Machine-learning estimates, not calculations

## GaSb(110) (F-43m) covered by LiTl(111) (Pm-3m)
ML-predicted r²SCAN+rVV10 results
remark: this method failed a lab check: work of separation
work of separation: 1.05 J/m²

## Sr2TiO4(001) (I4/mmm) covered by ThSe(100) (Fm-3m)
ML-predicted r²SCAN+rVV10 results
remark: this method failed a lab check: work of separation
work of separation: 0.91 J/m²

## MgAg(111) (Pm-3m) covered by Ta2Ni(101) (I4/mcm)
ML-predicted r²SCAN+rVV10 results
work of separation: 3.32 J/m²

## PrCd(100) (Pm-3m) covered by Pd3Sn(110) (Pm-3m)
ML-predicted r²SCAN+rVV10 results
work of separation: 3.71 J/m²

## P42/mnm MoO2(100) on P63/mmc Pr(0001)
ML-predicted r²SCAN+rVV10 results
work of separation: 3.22 J/m²

## P63/mmc Hf(10-11) on Cmmm Ta5B6(010)
ML-predicted r²SCAN+rVV10 results
work of separation: 5.37 J/m²

## Ge2Sb2Te5(0001) (P-3m1) covered by Ru(0001) (P6_3/mmc)
ML-predicted r²SCAN+rVV10 results
remark: this method failed a lab check: work of separation
work of separation: 2.03 J/m²

## Fm-3m Pb(111) on P63/mmc Mg(0001)
ML-predicted r²SCAN+rVV10 results
work of separation: 1.19 J/m²

## Si(100) (Fd-3m) covered by NiSi2(111) (Fm-3m)
ML-predicted r²SCAN+rVV10 results
remark: this method failed a lab check: work of separation
work of separation: 1.92 J/m²

## P4/mmm NbRu(111) on Fm-3m Co(111)
ML-predicted r²SCAN+rVV10 results
work of separation: 4.36 J/m²

## Ba2SnO4(001) (I4/mmm) covered by CsGeI3(11-20) (R3m)
ML-predicted r²SCAN+rVV10 results
work of separation: 0.2 J/m²

## ThSe2(101) (Pnma) covered by BaSb2O6(11-20) (P-31m)
ML-predicted r²SCAN+rVV10 results
work of separation: 1.12 J/m²

## I4/mcm Ta2Ni(110) on R3m MoS2(0001)
ML-predicted r²SCAN+rVV10 results
remark: this method failed a lab check: work of separation
work of separation: 1.96 J/m²

## CuSbS2(001) (Pnma) covered by RuAl(100) (Pm-3m)
ML-predicted r²SCAN+rVV10 results
remark: this method failed a lab check: work of separation
work of separation: 3.53 J/m²

## GdAlO3(110) (Pnma) covered by YIr2(111) (Fd-3m)
ML-predicted r²SCAN+rVV10 results
remark: this method failed a lab check: work of separation
work of separation: 2.23 J/m²

## P21/m PbTi3O7(001) on C2/c Ta2O5(110)
ML-predicted r²SCAN+rVV10 results
work of separation: 1.45 J/m²